Estimates, from a fitted model

So the ML-estimated enthalpy of formation ΔH_f of Ag2Sb is -0.02 eV/at..
So the ML-estimated Debye temperature of CeTi4Al8 (space group I4/mmm) is 471 kelvins.